the ZnSe/Al₀.₀₆₂₅Ga₀.₉₃₇₅As₀.₇₅Sb₀.₂₅ heterojunction, strained to GaAs (001) was studied in ML-HSE06+SOC (remark: this method failed a lab check), where its ΔEc (Al₀.₀₆₂₅Ga₀.₉₃₇₅As₀.₇₅Sb₀.₂₅ relative to ZnSe) equals 0.00 eV.
Within ML-r²SCAN, Al₃GaPt₄Sc₃ (Cm, monoclinic) is found to have an unscreened plasma frequency of 3.55 eV.